According to ML-r²SCAN+U, Sc₃LuO₆ (Ia-3, #206) has a Young's modulus of 210 GPa.
At the ML-r2SCAN level, TiNiSi-type DyPdAl shows a Young's modulus of 95 GPa.
According to ML-r2SCAN, Sr₂MgCd₄HgSe₈ (P-1, #2) has a Young's modulus of 44.7 GPa.
According to ML-r2SCAN, CaTaO₃ (Pnma, #62) has a Young's modulus of 207 GPa.
At the ML-r2SCAN level, YMn₂Ga₄ (I4/mmm, #139) shows a Young's modulus of 134 GPa.
At the ML-r2SCAN level, Na2GaAlO4 (P2/m) shows a Young's modulus of 235 GPa.
According to ML-r2SCAN, Ca2MgAu4Ga3 (P-4m2) has a Young's modulus of 50 GPa.
According to ML-r2SCAN, Mg₂Cd (Pnma, #62) has a Young's modulus of 52 GPa.
According to ML-r²SCAN+rVV10, TiTaSe₃ (Cm, #8) has a Young's modulus of 113 GPa.
At the ML-r²SCAN+rVV10 level, ZnCo₂Se₅ (Imm2, #44) shows a Young's modulus of 87 GPa.
At the ML-r2SCAN level, Sr₂Cu₂Au₂F₉ (P-1, #2) shows a Young's modulus of 44.5 GPa.
According to ML-r2SCAN, Nd₅Mg₂ (C2/c, #15) has a Young's modulus of 39.0 GPa.